Sc2Ru12P7 (P-6, No. 174)
functional: ML-DFT-HSE06
estimated bandgap energy: 0.00 eV

Ag2TiO(P2O7) (P21/c, No. 14)
functional: ML-r2SCAN+U
remark: without LO-TO splitting
top zone-centre optical mode: 1173 cm⁻¹